orthorhombic Hf₂MgSc₁₄Zn₁₄Pd (Amm2, #38)
functional: ML-DFT-r2SCAN
reflectivity at the bottom of the spectral dip: 45.4 %